Machine-learning estimates, not calculations

Task: estimate the surrogate r2SCAN meta-GGA result for strontium diffusing interstitially in bixbyite In2O3 (q = +2).
Answer: migration barrier 1.72 eV

Q: What does ML-HSE06 hybrid DFT give for Cl on Si's site next to interstitial H in 4H-SiC (P63mc)?
A: The Eb for (Cl(Si)-H(i))^•• formed from Cl(Si)^• + H(i)^• (positive if bound) is 1.69 eV.

Task: estimate the ML-predicted HSE06 hybrid DFT result for the nitrogen–barium complex (N(i)–Ba(Hf)) in monoclinic HfO2 (remark: shallow levels aren't counted).
Answer: (0/−) thermodynamic transition level below the conduction band edge 3.29 eV

Q: What does ML-predicted HSE06 hybrid DFT give for a vacancy of Hf next to interstitial Co in HfZrO4 (Pc) (an ordered alloy)?
A: The Eb for Fermi level at the host's own trapped hole's level (positive if bound) is 2.26 eV.